ML-r2SCAN meta-GGA gives Ru4BiAg8Ca7 (R-3) an unscreened plasma energy (minimum over polarisation directions) of 2.10 eV. ML-r2SCAN+rVV10 with HSE06 band edges gives a tetragonal lutetium orthovanadate (100)/orthorhombic Cd2GeAs4(001) junction a CBM of LuVO4 relative to Cd2GeAs4 of -0.07 eV. ML-r2SCAN meta-GGA predicts that NiCaSr3 (C2/c) has a Poisson's ratio ν of 0.265. ML-r2SCAN+rVV10 and r2SCAN gives Sc3YSm3LaO12 (Cmcm) an E_b (hole polaron) of 247 meV.